Q: What does ML-r²SCAN give for La3Ga4Al4 [Immm]?
A: The estimated band gap is 0.00 eV.

Task: estimate the ML-r²SCAN result for ScZnSiNiMo8 [F-43m].
Answer: bulk modulus 220 GPa

Q: What does ML-r2SCAN with HSE06's shift give for Ga<sub>22.5</sub>Sn<sub>9.5</sub>In<sub>6.1</sub>O<sub>61.9</sub> glass (remark: a learned potential made the glass; this method failed a lab check)?
A: The estimated Tauc gap is 2.65 eV.

Q: What does ML-r²SCAN give for the crystalline Mo<sub>3</sub>Mg/a-Al<sub>2</sub>O<sub>3</sub> interface (remark: a learned potential made the glass; this method failed a lab check)?
A: The effective work function is 4.01 eV.

Task: estimate the ML-r2SCAN+rVV10 result for the 1L PdSe<sub>2</sub>/Rh(100) interface.
Answer: unrelaxed work of separation 3.09 J/m²

Q: What does ML-r2SCAN+rVV10 give for the (10-14) surface of Sc4CSb3 [R-3m]?
A: The work function is 4.24 eV.

Q: What does ML-r2SCAN+rVV10 give for a Ru<sub>3</sub>La<sub>7</sub>(010) slab [#62]?
A: The surface energy is 0.92 J/m2.

Q: What does ML-r2SCAN+U give for SnZr<sub>7</sub>Se<sub>8</sub>O<sub>32</sub> [#82]?
A: The formation energy is -2.21 eV/atom.